Machine-learning estimates, not calculations

- ScGe (111) [Cmcm] on LaCrO3 (100) [Pnma]: estimated r2SCAN+rVV10 (remark: this method failed a lab check: work of separation) ideal work of separation 2.13 J m-2
- TaN (10-10) [P-62m] on Nb21S8 (110) [I4/m]: estimated r2SCAN+rVV10 ideal work of separation 4.72 J m-2
- ScSi (010) [Cmcm] on Mg2Sn (111) [Fm-3m]: estimated r2SCAN+rVV10 (remark: this method failed a lab check: work of separation) ideal work of separation 1.44 J m-2
- MgAu (110) [Pm-3m] on BaZnO2 (10-10) [P3121]: estimated r2SCAN+rVV10 (remark: this method failed a lab check: work of separation) ideal work of separation 1.41 J m-2